These calculated values have been blurred a little, so none is exact.

Modelling 1L-WSTe/1L-PtSSe (remark: this method failed a lab check: barrier for holes) with approximate r²SCAN+rVV10 with HSE06 band edges, one finds that the hole barrier from PtSSe into WSTe is -1.4 eV.
Density functional theory with approximate r²SCAN+rVV10 with HSE06 band edges puts the hole barrier from HfNCl into SnSe2 for 1L-tin diselenide/1L-hafnium nitride chloride (remark: this method failed a lab check: barrier for holes) at -0.6 eV.
Here the hole barrier from In2Se3-oct into ZrS3 for 1L-zirconium trisulfide/1L-In2Se3-oct (remark: this method failed a lab check: barrier for holes) is given by approximate r²SCAN+rVV10 with HSE06 band edges as about -0.34 eV.
Density functional theory with approximate r²SCAN+rVV10 with HSE06 band edges puts the hole barrier from ZrSe3 into SnSe2 for 1L-tin diselenide/1L-zirconium triselenide (remark: this method failed a lab check: barrier for holes) at about 1.10 eV.
Evaluating the hole barrier from PtS2 into PtSeS for 1L-PtSeS/1L-platinum disulfide (remark: this method failed a lab check: barrier for holes) with approximate r²SCAN+rVV10 with HSE06 band edges gives about -0.37 eV.
For a system consisting of 1L-BiBrTe/1L-molybdenum disulfide (remark: this method failed a lab check: barrier for holes), the approximate r²SCAN+rVV10 with HSE06 band edges hole barrier from MoS2 into BiBrTe is about -0.56 eV.
Checked the approximate r²SCAN+rVV10 with HSE06 band edges hole barrier from SnS2 into HfSe3 for 1L-hafnium triselenide/1L-tin disulfide (remark: this method failed a lab check: barrier for holes) and got about -1.82 eV.
